Task: estimate the ML-r2SCAN with HSE06 band edges result for the point defect La_Hf in hafnia (HfO2) [Pbca] (remark: further charges may be stable).
Answer: Ec − ε(0/-1) 5.06 eV